Estimated by a model fitted to DFT

| crystal | functional | remark | work of separation [J/m²] |
|---|---|---|---|
| ErAuSn(110) (F-43m) with a MnF₂(100) (P4₂/mnm) overlayer | estimated r2SCAN+rVV10 | - | 1.6 |
| RbTmS₂(10-14) (R-3m) with a Sr₂PdO₃(001) (Immm) overlayer | estimated r2SCAN+rVV10 | - | 0.8 |
| BaWO₄(112) (I4₁/a) with an Ag(111) (Fm-3m) overlayer | estimated r2SCAN+rVV10 | this method failed a lab check: work of separation | 0.6 |
| KBrO₃(11-20) (R3m) with a NbSb₂(10-1) (C2/m) overlayer | estimated r2SCAN+rVV10 | this method failed a lab check: work of separation | 0.5 |
| WC(10-10) (P-6m2) with a LaMg₃(110) (Fm-3m) overlayer | estimated r2SCAN+rVV10 | - | 3.3 |
| Sn(101) (I4₁/amd) with a Cr₃Si(110) (Pm-3n) overlayer | estimated r2SCAN+rVV10 | - | 3.7 |
| TiN(100) (Fm-3m) with an YGe(010) (Cmcm) overlayer | estimated r2SCAN+rVV10 | - | 1.4 |
| Fm-3m Rh(110) on F-43m GaP(111)A | estimated r2SCAN+rVV10 | this method failed a lab check: work of separation | 3.8 |
| Fm-3m Ac(100) on I-4 Ni3P(100) | estimated r2SCAN+rVV10 | - | 3.1 |
| Cd(0001) on B-ended TiB2(0001) (aluminium diboride structure) | estimated r2SCAN+rVV10 | this method has passed no lab check, and failed one on pairs that react | 2.1 |
| GeSe(100) (Pnma) with a ScS(100) (Fm-3m) overlayer | estimated r2SCAN+rVV10 | this method failed a lab check: work of separation | 0.7 |
| P4/mmm TiAl(001) on P4/nmm CaHCl(001) | estimated r2SCAN+rVV10 | this method failed a lab check: work of separation | 0.5 |